Estimates for ideal, clean interfaces

At the ML-estimated r²SCAN+rVV10 level, Cmcm LaRh(010) on Fm-3m ScN(100) (remark: this method failed a lab check: work of separation) shows an interfacial work of separation of 0.95 J m⁻². According to ML-estimated r²SCAN+rVV10, orthorhombic HfSi2(001) covered by hexagonal La(0001) has an interfacial work of separation of 2.73 J m⁻². According to ML-estimated r²SCAN+rVV10, tetragonal AcOBr(001) covered by orthorhombic Pt2Ge3(100) (remark: this method failed a lab check: work of separation) has an interfacial work of separation of 0.34 J m⁻². According to ML-estimated r²SCAN+rVV10, hexagonal Ti2InN(0001) covered by cubic TbZn(110) has an interfacial work of separation of 3.22 J m⁻². At the ML-estimated r²SCAN+rVV10 level, cubic ScPt(110) covered by cubic SrHg(110) shows an interfacial work of separation of 1.61 J m⁻². At the ML-estimated r²SCAN+rVV10 level, cubic K2S(111) covered by cubic Li3Sb(111) shows an interfacial work of separation of 0.47 J m⁻². According to ML-estimated r²SCAN+rVV10, tetragonal WSi2(001) covered by cubic LaPb3(100) has an interfacial work of separation of 2.14 J m⁻². At the ML-estimated r²SCAN+rVV10 level, Cmcm YGe(010) on I-42d AgInTe2(001) (remark: this method failed a lab check: work of separation) shows an interfacial work of separation of 1.31 J m⁻².